Properties predicted by machine learning:

According to ML-HSE06 with spin-orbit coupling where it matters, averaged at 300 K, over all directions, Mg4Be8CdHg3Te16 in #2 has a mean hole mass in HSE06 of 0.57 mₑ.
According to ML-DFT (PBEsol), the (10-14) surface of SrZrTiCuSn in P63/mmc has a surface energy of 1.15 J/m².
According to ML-r2SCAN+rVV10 with HSE06 band edges, the point defect O_Sb in antimony selenide (Sb2Se3) in #62 (in the growth limit that most favours this defect) (remark: further charges may be stable) has a formation energy with Fermi level in mid gap of 1.04 eV.
According to ML-hybrid DFT (HSE06), amorphous Sb56Ti23Y21 oxynitride with 21% N (remark: a learned potential made the glass) has an estimated gap with tail states of 3.04 eV.